1. silicon carbide (110) (F-43m) on top of hafnium disulfide (0001) (P-3m1): ML-r2SCAN+rVV10 (remark: this method failed a lab check) work of separation per unit area 0.34 J/m²
2. NbAu2(10-11) (P6/mmm) on top of niobium phosphide (103) (I41md): ML-r2SCAN+rVV10 (remark: this method failed a lab check) work of separation per unit area 2.83 J/m²
3. lithium orthoniobate (100) (I-43m) on top of zinc tin antimonide (100) (I-42d): ML-r2SCAN+rVV10 (remark: this method failed a lab check) work of separation per unit area 0.27 J/m²
4. P21/c LaTaO4(001) on P21/m ZrSe3(001): ML-r2SCAN+rVV10 (remark: this method failed a lab check) work of separation per unit area 0.37 J/m²
5. I4/mcm V5Si3(100) on P-3m1 Hf2N2S(0001): ML-r2SCAN+rVV10 (remark: this method failed a lab check) work of separation per unit area 2.86 J/m²
6. RbLuS2(0001) (R-3m) on top of niobium disilicide (0001) (P6222): ML-r2SCAN+rVV10 (remark: this method failed a lab check) work of separation per unit area 0.32 J/m²
7. lithium zinc phosphide (110) (F-43m) on top of AuSn(10-10) (P63/mmc): ML-r2SCAN+rVV10 (remark: this method failed a lab check) work of separation per unit area 0.97 J/m²
8. Fm-3m NaCl(100) on Fm-3m PbS(100), fit 3: ML-r2SCAN+rVV10 (remark: this method failed a lab check) work of separation per unit area 0.34 J/m²
9. barium orthovanadate (01-12) (R-3m) on top of potassium selenide (110) (Fm-3m): ML-r2SCAN+rVV10 (remark: this method failed a lab check) work of separation per unit area 0.66 J/m²
10. lead selenide (111) (Fm-3m) on top of germanium(110) (Fd-3m): ML-r2SCAN+rVV10 (remark: this method failed a lab check) work of separation per unit area 0.73 J/m²
11. P63/mmc Mg3BN3(10-12) on Ia-3 Sc2O3(100): ML-r2SCAN+rVV10 (remark: this method failed a lab check) work of separation per unit area 2.31 J/m²
12. R-3m RbHoS2(10-14) on P63/mmc PtSn(10-10): ML-r2SCAN+rVV10 (remark: this method failed a lab check) work of separation per unit area 0.73 J/m²
13. Mo3Ge(110) (Pm-3n) on top of sodium fluoride (100) (Fm-3m), lattice match 2: ML-r2SCAN+rVV10 (remark: this method failed a lab check) work of separation per unit area 0.70 J/m²
14. Pnma YAlO3(100) on I4mm BaSrTi2O6(110) [perovskite (100)], fit 2: ML-r2SCAN+rVV10 (remark: this method failed a lab check) work of separation per unit area 2.26 J/m²
15. niobium(100) (Im-3m) on top of zinc metastannate (11-20) (R3c): ML-r2SCAN+rVV10 (remark: this method failed a lab check) work of separation per unit area 4.01 J/m²
16. LaMg2(110) (Fd-3m) on top of indium nitride (110) (F-43m): ML-r2SCAN+rVV10 (remark: this method failed a lab check) work of separation per unit area 2.72 J/m²